Machine-learning estimates for known or invented materials (not first-principles results)

We ran ML-DFT-r2SCAN on Ca<sub>3</sub>YRhO<sub>6</sub> [R-3c, no. 167] (T/K = 300) and found that its phonon thermal conductivity of the isotopically pure crystal is 3.4 W/m-K.
We ran ML-r2SCAN+U on MnCr2Ag2B2O9 [R-3] (at 300 K) and found that its phonon thermal conductivity of the isotopically pure crystal is 6.8 W/m-K.
When Sr<sub>2</sub>La<sub>2</sub>NiTi<sub>3</sub>O<sub>12</sub> [P1, no. 1] is calculated with ML-DFT-r2SCAN, the directionally averaged lattice thermal conductivity κ<sub>l</sub> at 300 K for a monoisotopic composition (Peierls–Boltzmann equation, r2SCAN) is 2.71 W/m-K.
When TaMnRuSn [F-43m] (at 300 K) is calculated with ML-DFT-r2SCAN, the phonon thermal conductivity of the isotopically pure crystal is 18.0 W/m-K.
When AuN2 [P21/c] (at 300 K) is calculated with ML-DFT-r2SCAN, the phonon thermal conductivity of the isotopically pure crystal is 9.7 W/m-K.
We ran ML-r2SCAN+rVV10 on Na<sub>3</sub>CeNpTl<sub>3</sub>S<sub>7</sub> [R-3m, no. 166] (T/K = 300) and found that its phonon thermal conductivity of the isotopically pure crystal is 1.07 W/m-K.
When Ca2SbCrO6 [Cmc21] (at 300 K) is calculated with ML-r2SCAN+U, the phonon thermal conductivity of the isotopically pure crystal is 4.7 W/m-K.
When Na<sub>4</sub>Si<sub>2</sub>PN<sub>3</sub> [C2/m, no. 12] (T/K = 300) is calculated with ML-r2SCAN+rVV10, the phonon thermal conductivity of the isotopically pure crystal is 3.8 W/m-K.
When RbAuSeSO8 [P1] (at 300 K) is calculated with ML-DFT-r2SCAN, the phonon thermal conductivity of the isotopically pure crystal is 0.93 W/m-K.
When Mg<sub>2</sub>AlCr<sub>3</sub>S<sub>8</sub> [R-3m, no. 166] is calculated with ML-r2SCAN+rVV10, the directionally averaged lattice thermal conductivity κ<sub>l</sub> at 300 K for a monoisotopic composition (Peierls–Boltzmann equation, r2SCAN) is 17.7 W/m-K.
When Pb2Fe2O7 [Ima2] (at 300 K) is calculated with ML-DFT-r2SCAN, the phonon thermal conductivity of the isotopically pure crystal is 2.39 W/m-K.
When LiSrBO3 [P-6] (at 300 K) is calculated with ML-DFT-r2SCAN, the phonon thermal conductivity of the isotopically pure crystal is 3.3 W/m-K.